Estimated by a model fitted to DFT

formula  space group  case  method  remark  result
zinc-blende SiGe  F-43m  Al at a site normally held by Ge with Mg at a site normally held by Si as its nearest neighbour, an ordered alloy  estimated HSE06  -  binding energy for Al_Ge(-1) + Mg_Si(0) + h⁺ → Al_Ge–Mg_Si(0) 0.6 eV
3C-SiC  F-43m  Sn on the C sublattice paired with B substituting for Si at nearest-neighbour distance  ML-estimated HSE06  -  fixed-charge binding energy for B_Si(-1) + Sn_C(0) → B_Si–Sn_C(-1) 1.46 eV
BN  F-43m  Si replacing a N atom paired with Zr on the B site  ML-HSE06  -  binding energy of the pair in charge state +3 0.06 eV
diamond  -  P_C-Mn_i pair  ML-estimated HSE06  shallow levels aren't counted  transition level above valence band (+2/+1) 2.47 eV